Output of a DFT surrogate for possibly hypothetical materials

yttrium scandate (Ibca, #73), fluorine dopant on an oxygen site, in the growth that favours it most by ML-r2SCAN with HSE06 band edges (remark: further charges may be stable) -> defect formation energy at mid-gap -1.50 eV
BaPd (010) (Cmcm)/InVO4 (001) (Cmcm) by ML-r2SCAN+rVV10 with HSE06 band edges (remark: this method failed a lab check) -> n-type Schottky barrier height 0.84 eV
ordered Ca3As1.5P0.5 (P21/c, #14) by ML-r2SCAN+rVV10 -> electron effective mass m* 0.39 m_0
Mg11Sc2In2 (P-42m, #111) by ML-r2SCAN -> modulus of rigidity 25.5 GPa
BaGeOS2 (P212121, #19) by ML-r2SCAN -> electronic contribution to the dielectric constant 3.98
Cu2AlSe2S (Cc, #9) by ML-r2SCAN+rVV10 -> estimated VBM–CBM gap 0.00 eV
amorphous Ba10Se54S36 (at.%) by ML-r2SCAN with HSE06's shift (remark: a learned potential made the glass; this method failed a lab check) -> estimated optical band gap E_g from the Tauc plot 1.70 eV
CsBr (110) (Pm-3m)/Nb2O5 (100) (C2/c) junction by ML-r2SCAN+rVV10 (remark: this method failed a lab check) -> work of interfacial separation 0.39 J/m2
yttrium niobate (C2/c, #15), manganese dopant on an oxygen site by ML-HSE06 (remark: further charges may be stable) -> E(+/0) - E_VBM 3.37 eV
BaGe2O4 (Pna21, #33), manganese dopant on a germanium site, in the growth that favours it most by ML-r2SCAN with HSE06 band edges (remark: further charges may be stable) -> defect formation energy at mid-gap 1.09 eV
(11-20)-oriented ScAu3O6 surface (R3m, #160) by ML-r2SCAN -> valence band maximum below the vacuum level 6.64 eV
amorphous Ge53Te47 (at.%) by ML-r2SCAN+rVV10 (remark: a learned potential made the glass) -> Young modulus 32.0 GPa